According to an ML model of the study of a defect (r2SCAN, against HSE06's band edges), interstitial Na in tetragonal AgHg₂AlS₄ in I-42m (remark: further charges may be stable) has a defect formation energy for a midgap Fermi level, minimized over the allowed atomic chemical potentials of 0.58 eV.
According to an ML model of the study of a defect (r2SCAN, against HSE06's band edges), interstitial Co in rhombohedral BaSrO₂ in R-3m (remark: further charges may be stable) has a defect formation energy for a midgap Fermi level, minimized over the allowed atomic chemical potentials of 2.07 eV.
At the ML-r2SCAN with HSE06 band edges level, Pt substituting for O in monoclinic Bi₂ScRhO₆ in P2₁/c (at the chemical potential limit most favorable to the defect) (remark: further charges may be stable) shows a defect formation energy at mid-gap of 4.23 eV.
At the ML-r2SCAN with HSE06 band edges level, interstitial Cu in PtS in P42/mmc (in the growth that favours it most) (remark: further charges may be stable) shows a defect formation energy at mid-gap of 1.23 eV.
According to ML-r2SCAN with HSE06 band edges, S substituting for O in monoclinic ScVO₂(SeO₃)₂ in P2₁/c (at the chemical potential limit most favorable to the defect) (remark: further charges may be stable) has a defect formation energy at mid-gap of 4.37 eV.
According to ML-r2SCAN+rVV10 with HSE06 band edges, Si on the F site in cubic PbSi₁₅F₆₄ in P-43m (at the chemical potential limit most favorable to the defect) (remark: further charges may be stable) has a defect formation energy at mid-gap of 4.34 eV.
At the ML-r2SCAN with HSE06 band edges level, interstitial Sb in NaNpSbO6 in P312 (in the growth that favours it most) (remark: further charges may be stable) shows a defect formation energy at mid-gap of 2.06 eV.
At the ML-r2SCAN with HSE06 band edges level, Li substituting for Mg in tetragonal Mg₂SnSiP₄ in I-4 (at the chemical potential limit most favorable to the defect) (remark: further charges may be stable) shows a defect formation energy at mid-gap of 0.65 eV.
According to ML-r2SCAN with HSE06 band edges, S vacancy in K3Na(SO4)2 in P-3m1 (in the growth that favours it most) (remark: further charges may be stable) has a defect formation energy at mid-gap of 3.86 eV.
According to ML-r2SCAN+rVV10 with HSE06 band edges, O on Te's site in MgCd3Te4 in Amm2 (in the growth that favours it most) (remark: further charges may be stable) has a defect formation energy at mid-gap of 2.43 eV.
According to ML-r2SCAN+rVV10 with HSE06 band edges, Mg on In's site in In4As3P in P-43m (in the growth that favours it most) (remark: further charges may be stable) has a defect formation energy at mid-gap of 0.64 eV.
According to ML-r2SCAN with HSE06 band edges, Zr substituting for Lu in monoclinic lutetium niobate in C2/c (at the chemical potential limit most favorable to the defect) (remark: further charges may be stable) has a defect formation energy at mid-gap of -1.21 eV.
According to ML-r2SCAN with HSE06 band edges, a missing Al atom in monoclinic Ag₂GaAlO₄ in P2/m (at the chemical potential limit most favorable to the defect) (remark: further charges may be stable) has a defect formation energy at mid-gap of 4.75 eV.
At the ML model of the study of a defect (r2SCAN, against HSE06's band edges) level, interstitial H in Sc2WO6 in P321 (remark: further charges may be stable) shows a defect formation energy for a midgap Fermi level, minimized over the allowed atomic chemical potentials of -0.28 eV.
At the ML-r2SCAN+rVV10 with HSE06 band edges level, F substituting for Se in monoclinic Zn₃TeSe₂ in Cc (at the chemical potential limit most favorable to the defect) (remark: further charges may be stable) shows a defect formation energy at mid-gap of 1.41 eV.
According to ML-r2SCAN+rVV10 with HSE06 band edges, La substituting for Sr in monoclinic Sr₁₀Sn₁₀Sb₅As₉N₆ in P2₁ (at the chemical potential limit most favorable to the defect) (remark: further charges may be stable) has a defect formation energy at mid-gap of 0.42 eV.
At the ML-r2SCAN with HSE06 band edges level, Nb on V's site in YVO4 in I41/a (in the growth that favours it most) (remark: further charges may be stable) shows a defect formation energy at mid-gap of 0.77 eV.
According to ML-r2SCAN+rVV10 with HSE06 band edges, a missing Pb atom in tetragonal Sr₃PbCl₈ in I4/mmm (at the chemical potential limit most favorable to the defect) (remark: further charges may be stable) has a defect formation energy at mid-gap of 0.49 eV.
According to an ML model of the study of a defect (r2SCAN, against HSE06's band edges, with one trapped carrier's self-interaction removed), Nb substituting for W in rhombohedral tristrontium tungstate in R-3 (remark: further charges may be stable) has a defect formation energy for a midgap Fermi level, minimized over the allowed atomic chemical potentials of 0.32 eV.
According to ML-r2SCAN with HSE06 band edges, interstitial H in rhombohedral NaSmTe₂ in R-3m (at the chemical potential limit most favorable to the defect) (remark: further charges may be stable) has a defect formation energy at mid-gap of 1.88 eV.
At the ML model of the study of a defect (r2SCAN, against HSE06's band edges) level, Zn substituting for In in orthorhombic indium monosulfide in Pnnm (remark: further charges may be stable) shows a defect formation energy for a midgap Fermi level, minimized over the allowed atomic chemical potentials of 1.12 eV.
According to ML-r2SCAN with HSE06 band edges, Fe substituting for Ga in cubic gallium(III) phosphide in F-43m (at the chemical potential limit most favorable to the defect) (remark: further charges may be stable) has a defect formation energy at mid-gap of 1.27 eV.
At the ML-r2SCAN with HSE06 band edges level, As vacancy in K5LiAs2 in P63/mmc (in the growth that favours it most) (remark: further charges may be stable) shows a defect formation energy at mid-gap of 0.17 eV.
At the ML-r2SCAN+rVV10 with HSE06 band edges level, a missing O atom in orthorhombic Cs₂TlTaO₄ in Imm2 (at the chemical potential limit most favorable to the defect) (remark: further charges may be stable) shows a defect formation energy at mid-gap of 1.93 eV.